Predictions of a model fitted to DFT for materials that may not exist.

Crystal  Symmetry  Functional  Rms Fermi velocity [×10⁵ m/s]
Sr8PPt3Se5S4  C2, no. 5  ML-r2SCAN+rVV10  3.17
Y2NiIrAl  Imm2  ML-r2SCAN  4.31
CuBi2NbO8  Cmcm, no. 63  ML-r2SCAN  3.45
MgAg3Si3  R-3, no. 148  ML-r2SCAN  6.80
Ti21In2Si6Pd6  C2/c, no. 15  ML-r2SCAN  1.66
La8RuRhNi2  P2/m, no. 10  ML-r2SCAN  2.93
SrHf4Se4  P42/n  ML-r2SCAN  3.29
Ba12Mg2Ga6Ag3B  P-42m, no. 111  ML-r2SCAN  2.12
Mg6Si7Ir12Pt4  P212121  ML-r2SCAN  2.96
Mn2Ni3Si3  P6_3/mmc, no. 194  ML-r2SCAN  2.51
Ca2InN  Cmcm  ML-r2SCAN+rVV10  5.10
SrCu3Zr3  Pmmn, no. 59  ML-r2SCAN  2.64